Surrogate-model predictions for real and hypothetical materials (not calculations):

We ran ML-r²SCAN on BaLiKF4 (space group Cmcm, No. 63) and found that its electronic contribution to the dielectric constant is 2.20.